Surrogate-model predictions

[ML-predicted HSE06] monoclinic HfO2 (space group P21/c), one As atom in place of a host O atom with Ni occupying one Hf site as its nearest neighbour (remark: shallow levels aren't counted): location of ε(-3/-4) above the valence band edge = 5.34 eV